We used a machine-learned model to estimate what the named method would give for every value below; these are not calculations or measurements. Some random noise has been added.

The value we adopt for the ML-estimated r2SCAN relaxed work of adhesion of the Al3Sc(111)-on-WSi2(001) (molybdenum disilicide structure) interface carrying Cl at a dose of 7.3e14 cm^-2 (remark: not checked against measurements) is 0.3 J/m2.
Question: For Ti at an interstitial site placed at the amorphous Sc2O3-on-Si3Ge(001) interface (remark: an idealized interface; a learned potential made the glass), what is the dopant segregation energy (positive if the dopant prefers the semiconductor interior to every interface site) in ML-estimated r2SCAN? Answer: about -2.1 eV.
ML-estimated r2SCAN predicts the relaxed adhesion energy (work per area to split the interface, minimized over which surface keeps the impurity) for Nb-ended NbB2(0001) (aluminium diboride structure) coated with In(101), with 2.7 atoms of Cr per square nanometre at the boundary (remark: not checked against measurements) to be 2.9 J/m2.
At the ML-estimated HSE06 level, the association energy (energy released on pairing, with all species neutral) for Ba on the Si sublattice paired with Ca occupying one Si site at nearest-neighbour distance in SiGe is about 1.62 eV.
